Surrogate-model predictions

surrogate HSE06 predicts that the B–Ca complex (BN–CaB) in hexagonal BN (remark: shallow levels aren't counted) has a transition level above valence band (0/-1) of 3.44 eV. ML-estimated HSE06 gives Ag on Si's site next to Mo on Hf's site in HfSiO4 (I41/amd) (remark: shallow levels aren't counted) a transition level above valence band (0/-1) of 2.28 eV. surrogate HSE06 predicts that Si on Ga's site next to interstitial Li in zinc-blende GaAs (F-43m) (remark: shallow levels aren't counted) has a transition level above valence band (+2/0) of 1.22 eV. ML-predicted HSE06 predicts that the Fe–vacancy complex (FeZr–VO) in baddeleyite (ZrO₂) (remark: shallow levels aren't counted) has a transition level above valence band (+2/+1) of 0.87 eV. ML-HSE06 gives the Mn–N complex (Mnᵢ–Nᵢ) in diamond cubic Si (remark: shallow levels aren't counted) a transition level above valence band (+1/0) of 0.6 eV. ML-HSE06 gives the F–Na complex (FO–NaHf) in o-HfO₂ (Pca2₁) (remark: shallow levels aren't counted) a transition level above valence band (+1/0) of 0.78 eV. estimated HSE06 predicts that Al on O's site next to P on O's site in α-Al2O3 (R-3c) (remark: shallow levels aren't counted) has a transition level above valence band (0/-1) of 5.56 eV. estimated HSE06 predicts that the Y–Li complex (Y_Ti–Liᵢ) in rutile (TiO₂) (remark: shallow levels aren't counted) has a transition level above valence band (+2/+1) of 0.36 eV. ML-estimated HSE06 predicts that the P–Se complex (PMo–SeS) in 2H-MoS₂ (P6₃/mmc) (remark: shallow levels aren't counted) has a transition level above valence band (0/-1) of 0.23 eV. ML-predicted HSE06 predicts that the N–Cr complex (N_Si–Crᵢ) in 4H-SiC (remark: shallow levels aren't counted) has a transition level above valence band (+2/+1) of 0.8 eV. surrogate HSE06 gives the N–Cl complex (N_O–Clᵢ) in cubic Y₂O₃ (Ia-3) (remark: shallow levels aren't counted) a transition level above valence band (+4/+3) of 1.03 eV. estimated HSE06 gives a vacancy of O next to interstitial Zn in wurtzite ZnO (P63mc) (remark: shallow levels aren't counted) a transition level above valence band (+4/+2) of 0.42 eV. estimated HSE06 gives the Mo–Y complex (MoAl–YAl) in wurtzite AlN (remark: shallow levels aren't counted) a transition level above valence band (+1/0) of 3.33 eV. surrogate HSE06 predicts that Si on Zn's site next to W on Zn's site in zinc-blende ZnS (F-43m) (remark: shallow levels aren't counted) has a transition level above valence band (+4/+3) of 0.69 eV. ML-HSE06 gives the Ca–Lu complex (CaSi–LuSi) in α-quartz SiO₂ (remark: shallow levels aren't counted) a transition level above valence band (0/-1) of 2.43 eV. ML-estimated HSE06 gives a Fe-on-Ga substitution complexed with vanadium in an interstitial position in monoclinic Ga₂O₃ (remark: shallow levels aren't counted) a transition level above valence band (+1/0) of 3.57 eV.